Surrogate-model predictions

formula & method & remark & work of separation per unit area [J/m^2] \\
\hline
Al (110)/SiO$_2$ (100) (P4$_1$2$_1$2) interface & ML-predicted r2SCAN+rVV10 & this method failed a lab check: work of separation & 2.5 \\
NbAs (101)/TaRu (110) interface & ML-predicted r2SCAN+rVV10 & - & 3.8 \\
WB$_2$ (0001)/Cr$_3$Si (110) interface & ML-predicted r2SCAN+rVV10 & - & 5.8 \\
cubic LaAlO$_3$ (110)/HfSe$_3$ (001) interface & ML-predicted r2SCAN+rVV10 & - & 0.5 \\
I41/a CaWO4(001) on Pna21 ZnSiN2(010) & ML-predicted r2SCAN+rVV10 & - & 2.3 \\
Cmce BaB2Se6(001) on F-43m GaP(110) & ML-predicted r2SCAN+rVV10 & - & 0.3 \\
P63/mmc AlTi4N3(0001) on Fd-3m ScNi2(111) & ML-predicted r2SCAN+rVV10 & - & 5 \\
P31c Si3N4(10-10) on Cmce BaB2Se6(001) & ML-predicted r2SCAN+rVV10 & - & 0.7 \\
Nb (111)/Sm (0001) interface & ML-predicted r2SCAN+rVV10 & - & 3 \\
MnPd (001)/Ba$_2$PCl (10$\bar{1}$4) interface & ML-predicted r2SCAN+rVV10 & this method failed a lab check: work of separation & 1.2 \\
TiSi (110)/ZrS$_3$ (001) interface & ML-predicted r2SCAN+rVV10 & this method failed a lab check: work of separation & 1.9 \\
Cu (111)/SrIn$_2$P$_2$ (0001) interface & ML-predicted r2SCAN+rVV10 & this method failed a lab check: work of separation & 2.3 \\
DyCl$_3$ (001)/SrGa$_4$O$_7$ (100) interface & ML-predicted r2SCAN+rVV10 & - & 0.4 \\
Co$_2$MnGa (110)/TiB (101) interface & ML-predicted r2SCAN+rVV10 & - & 4.3 \\
NdSF (001)/BiOI (001) interface & ML-predicted r2SCAN+rVV10 & - & 0.4 \\
In (101)/SiSe$_2$ (010) interface & ML-predicted r2SCAN+rVV10 & this method failed a lab check: work of separation & 0.3 \\